Neither calculated nor measured, every value below is a machine-learned model's estimate of what the named method would find. Some random noise has been added.

Method: ML-HSE06; property: binding energy of the complex (neutral pair from neutral constituents, isolated defects minus complex); structure: the H–Co complex (H<sub>i</sub>–Co<sub>Si</sub>) in Si; value: 2.0 eV.
For a system consisting of the V(As)-Hf(B) associate in cubic boron monoarsenide (F4̄3m), the ML-HSE06 binding energy (positive if they attract) (between neutral defects) is 4.34 eV.
For the Eb for neutral defects (positive = bound) for Ge on Ti's site next to In on Ti's site in rutile TiO2 (P42/mnm), the ML-HSE06 value is 0.8 eV.
The ML-HSE06 number for the total binding energy of a vacant site bordered by two C and two As in substitutional positions in diamond cubic Si (Fd-3m) (remark: all defects neutral) is 4.85 eV.
The ML-r²SCAN+rVV10 impurity-modified work of separation for the Tl (0001)/MoB2 (01-12) stack with zirconium at an areal density of 11.6 nm^-2 between the layers (remark: this method has passed no lab check, and failed one on pairs that react) is 2.3 J/m².
For a system consisting of the Pt (111)/rutile-structured GeO2 (110) stack with 0.17 ML of nitrogen between the layers (remark: this method failed a lab check: a work of adhesion's change between two substrates), the ML-r²SCAN+rVV10 relaxed work of separation (cost per unit area of detaching the film, with the impurity on the more favourable face) is about 0.8 J/m².
The ML-HSE06 data give the pairing energy (isolated defects minus complex) for neutral pair from neutral constituents for interstitial Ag next to interstitial Li in diamond-cubic Ge (Fd-3m) as about 0.83 eV.
In the case of Ag on Ge's site next to Au on Si's site in zinc-blende SiGe (F-43m, an ordered alloy), the E_bind (isolated defects minus complex) for neutral defects from ML-HSE06 is 1.0 eV.
For reference, the ML-r²SCAN work of separation (relaxed, with the impurity staying on whichever surface gives the lower energy) for the Nb (110)/GaN (10-10) interface with an amount of sulfur equivalent to 1/4 ML (remark: not checked against measurements) is 0.9 J/m².
Going by ML-r²SCAN, the interfacial work of separation (both surfaces relaxed, impurity retained by the one that binds it more strongly) for Al3Sc (111) deposited over nitrogen at a coverage of 0.85 ML on rock salt-structured TaN (001) (remark: not checked against measurements) should be about 1.6 J/m².
Result for a complex of a N vacancy defect and Ta at an interstitial site in h-boron nitride (P63/mmc, hexagonal), ML-HSE06 level, E_bind for neutral pair from neutral constituents (isolated defects minus complex): about 3.7 eV.
Within ML-r²SCAN, the segregation energy (best interface site versus semiconductor bulk, negative values favour pile-up) for substitutional gallium on the Si site sitting between the Mg film and the Si (110) surface (remark: an idealized interface) comes to -0.99 eV.
In the ML-r²SCAN description of the Ag (111)/Ta3N5 (110) boundary decorated with 7.1e14 atoms/cm² of oxygen (remark: not checked against measurements), the relaxed film-substrate work of separation is 1.0 J/m².
Method: ML-HSE06; property: binding energy (neutral pair from neutral constituents, positive means attraction); structure: a defect pair of a substitutional gallium impurity and a substitutional tungsten impurity (Ga(Si)–W(Si)) in diamond cubic Si (Fd-3m); value: -0.3 eV.
[ML-r²SCAN] The segregation energy (best interface site versus semiconductor bulk, negative values favour pile-up) for scandium at an interstitial site at the plane of contact between V3Ge and SiGe (110) (remark: an idealized interface) is about -2.39 eV.
System: platinum at an interstitial site at the Nb (bcc)/Si (001) interface (remark: an idealized interface); functional: ML-r²SCAN; dopant segregation energy (best interface site relative to the semiconductor interior, negative if the interface is preferred): -2.8 eV.
